Neural-network predictions (not first-principles results).

formula  symmetry  method  smallest principal Drude plasma energy ħω_p [eV]
orthorhombic CuNi5Zn6  #65  ML-r²SCAN  5.48
orthorhombic Ga3Mg4Sn  #44  ML-r²SCAN  4.83
orthorhombic PSr4Zr6  #16  ML-r²SCAN  0.92
orthorhombic Fe2Ge4Pd2Th3  #71  ML-r²SCAN  1.60
Ca2Mn5Cu4Sb2As3  Amm2  ML-r²SCAN  0.96
orthorhombic NiPt3Sr3  #63  ML-r²SCAN  1.91
orthorhombic C2NiTi4  #63  ML-r²SCAN  1.83
Al6Zn2Ga3  R-3m  ML-r²SCAN  8.85
rhombohedral CLa2Se  #166  ML-r²SCAN  0.76
tetragonal Ca2YZn3  #123  ML-r²SCAN  4.04
AgIn5Sn  C2/c  ML-r²SCAN  5.83
tetragonal Co4FePd4  #139  ML-r²SCAN  5.81
V3NbMn2  P4/mmm  ML-r²SCAN  2.70
tetragonal N5TaZr4  #87  ML-r²SCAN  7.48
Fe2IrAs  I4/mmm  ML-r²SCAN  4.60
orthorhombic AcGa4Ir2  #62  ML-r²SCAN  2.19